Estimates from a network trained on simulations (not calculations).

* amorphous As33Si11Se18S38: ML-r²SCAN+D3 (remark: a learned potential made the glass) ΔE_form -0.21 eV atom⁻¹
* glassy Te-Ga-Se (24 at.% Ga and 14 at.% Se, balance Te): ML-r²SCAN+D3 (remark: a learned potential made the glass) ΔE_form -0.17 eV atom⁻¹
* amorphous S60Mg40 oxide: ML-r2SCAN meta-GGA (remark: a learned potential made the glass) ΔE_form -2.45 eV atom⁻¹
* glassy AlSiON (27.4 at.% Al, 14.1 at.% Si, 36.9 at.% O and 21.6 at.% N): ML-r2SCAN meta-GGA (remark: a learned potential made the glass) ΔE_form -2.29 eV atom⁻¹
* amorphous Ge29Si19Sb6S21Se25: ML-r²SCAN+D3 (remark: a learned potential made the glass) ΔE_form -0.19 eV atom⁻¹
* amorphous Si58Sr42 oxynitride with 25% N: ML-r2SCAN meta-GGA (remark: a learned potential made the glass) ΔE_form -2.62 eV atom⁻¹
* glassy As-Sb-Ge-Si-Se (24 at.% Sb, 22 at.% Ge, 19 at.% Si and 11 at.% Se, balance As): ML-r²SCAN+D3 (remark: a learned potential made the glass) ΔE_form 0.00 eV atom⁻¹
* amorphous As36Ge19Se31Te14: ML-r²SCAN+D3 (remark: a learned potential made the glass) ΔE_form 0.00 eV atom⁻¹
* glassy S-As-Si (14 at.% As and 3 at.% Si, balance S): ML-r²SCAN+D3 (remark: a learned potential made the glass) ΔE_form -0.04 eV atom⁻¹
* glassy Ga-Te-Ge-Si (19 at.% Te, 17 at.% Ge and 12 at.% Si, balance Ga): ML-r²SCAN+D3 (remark: a learned potential made the glass) ΔE_form -0.20 eV atom⁻¹
* glassy aluminum silicon scandium oxide (Si/(Al+Si+Sc) = 0.34, Sc/(Al+Si+Sc) = 0.25): ML-r2SCAN meta-GGA (remark: a learned potential made the glass) ΔE_form -3.18 eV atom⁻¹
* amorphous As86Tl11Sc3 oxynitride with 9% N: ML-r2SCAN meta-GGA (remark: a learned potential made the glass) ΔE_form -1.70 eV atom⁻¹